Surrogate-model predictions

We ran ML-estimated DFT (r2SCAN) on Lu migration by the vacancy mechanism in SiC in P63mc (4H, on Si's site, paired with a vacancy of Si, charge +3) and found that its migration barrier is 5.1 eV.

When As migration by the interstitial mechanism in GeO2 in P42/mnm (rutile, charge +3) is calculated with estimated DFT (r2SCAN), the migration barrier is 1.81 eV.

When Pt interstitial migration in LiTaO3 (lithium metatantalate) in No. 161 (rhombohedral, charge state +1) is calculated with ML-DFT (r2SCAN), the migration barrier is 1.39 eV.

When V_O-mediated S_O diffusion in ZrSiO4 (zirconium(IV) silicate) in No. 141 (zircon-type, charge state 0) is calculated with ML-estimated DFT (r2SCAN), the migration barrier is 4.03 eV.

When Sb interstitial migration in Ga2O3 (gallium sesquioxide) in No. 12 (β-phase, charge state -1) is calculated with surrogate DFT (r2SCAN), the migration barrier is 0.49 eV.

We ran surrogate hybrid DFT (HSE06) on Ta migration by the interstitial mechanism in In2O3 in Ia-3 (bixbyite, charge +2) and found that its migration barrier is 1.74 eV.

When Ar interstitial migration in ZrO2 (zirconium(IV) oxide) in No. 137 (tetragonal, charge state 0) is calculated with ML-estimated hybrid DFT (HSE06), the migration barrier is 1.35 eV.

We ran estimated hybrid DFT (HSE06) on Ge interstitial migration in HfSiO4 (hafnium(IV) silicate) in No. 141 (zircon-type, charge state -2) and found that its migration barrier is 0.75 eV.

We ran ML-hybrid DFT (HSE06) on V_Te-mediated Br_Te diffusion in CdTe (cadmium(II) telluride) in No. 216 (zinc-blende, charge state +2) and found that its migration barrier is 1.38 eV.

We ran ML-predicted DFT (r2SCAN) on S migration by the interstitial mechanism in CaF2 in Fm-3m (fluorite-type, charge +2) and found that its migration barrier is 1.24 eV.

We ran ML-predicted DFT (r2SCAN) on Sn interstitial migration in YOF (yttrium oxide fluoride) in No. 166 (rhombohedral, charge state 0) and found that its migration barrier is 1.36 eV.

We ran ML-DFT (r2SCAN) on Be interstitial migration in BAs (boron monoarsenide) in No. 216 (zinc-blende, charge state +2) and found that its migration barrier is 1.03 eV.

When Sc interstitial migration in TiO2 (titanium(IV) oxide) in No. 141 (anatase, charge state +3) is calculated with ML-estimated hybrid DFT (HSE06), the migration barrier is 1.21 eV.

We ran ML-estimated DFT (r2SCAN) on Sr migration by the vacancy mechanism in GaP in F-43m (zinc-blende, on Ga's site, paired with a vacancy of Ga, charge -4) and found that its migration barrier is 2.39 eV.

We ran ML-DFT (r2SCAN) on V_Si-mediated Al_Si diffusion in TiSi2 (titanium disilicide) in No. 70 (C54) and found that its migration barrier is 1.04 eV.

When vacancy-mediated vanadium diffusion on the Ir sublattice in Ir (iridium) in No. 225 (fcc) is calculated with estimated DFT (r2SCAN), the migration barrier is 2.29 eV.

We ran ML-estimated DFT (r2SCAN) on V_Ga-mediated Ta_Ga diffusion in GaN (gallium mononitride) in No. 186 (wurtzite, charge state -1) and found that its migration barrier is 2.59 eV.

We ran estimated DFT (r2SCAN) on V_Mo-mediated Be_Mo diffusion in Mo (molybdenum) in No. 229 (bcc) and found that its migration barrier is 1.32 eV.

When Ga interstitial migration in Ge (germanium) in No. 227 (diamond-cubic, charge state 0) is calculated with estimated DFT (r2SCAN), the migration barrier is 0.91 eV.

We ran ML-estimated DFT (r2SCAN) on V_Sc-mediated Lu_Sc diffusion in Sc2O3 (scandium sesquioxide) in No. 206 (bixbyite, charge state -3) and found that its migration barrier is 2.81 eV.

When Cu interstitial migration in Al2O3 (aluminum(III) oxide) in No. 167 (corundum, charge state 0) is calculated with ML-estimated DFT (r2SCAN), the migration barrier is 1.51 eV.

We ran ML-DFT (r2SCAN) on Sr interstitial migration in Si2N2O (disilicon dinitride oxide) in No. 36 (orthorhombic, charge state +2) and found that its migration barrier is 1.22 eV.

We ran estimated DFT (r2SCAN) on Ta interstitial migration in YF3 (yttrium(III) fluoride) in No. 62 (orthorhombic, charge state +1) and found that its migration barrier is 1.25 eV.

When Fe interstitial migration in HfO2 (hafnium(IV) oxide) in No. 14 (monoclinic, charge state 0) is calculated with ML-DFT (r2SCAN), the migration barrier is 2.34 eV.

We ran ML-predicted DFT (r2SCAN) on Ti interstitial migration in InGaZnO4 (indium gallium zinc oxide) in No. 10 (ordered crystalline, charge state +2) and found that its migration barrier is 1.18 eV.

We ran estimated DFT (r2SCAN) on Ge interstitial migration in Cu2O (red copper oxide) in No. 224 (cuprite, charge state +4) and found that its migration barrier is 0.89 eV.

We ran ML-estimated DFT (r2SCAN) on V_N-mediated Y_N diffusion in ZrN (zirconium(III) nitride) in No. 225 (rock-salt) and found that its migration barrier is 3.82 eV.

We ran surrogate DFT (r2SCAN) on Ru interstitial migration in BN (boron nitride) in No. 216 (zinc-blende, charge state +1) and found that its migration barrier is 1.79 eV.

When Ge interstitial migration in InP (indium monophosphide) in No. 216 (zinc-blende, charge state 0) is calculated with ML-estimated DFT (r2SCAN), the migration barrier is 0.77 eV.

We ran ML-predicted DFT (r2SCAN) on In migration by the interstitial mechanism in ZnSe in F-43m (zinc-blende, charge +3) and found that its migration barrier is 1.27 eV.

We ran surrogate DFT (r2SCAN) on vanadium interstitial migration in Si3N4 (trisilicon tetranitride) in No. 176 (β-phase, charge state 0) and found that its migration barrier is 0.66 eV.

When S migration by the interstitial mechanism in GaAs in F-43m (zinc-blende, charge +2) is calculated with estimated DFT (r2SCAN), the migration barrier is 1.35 eV.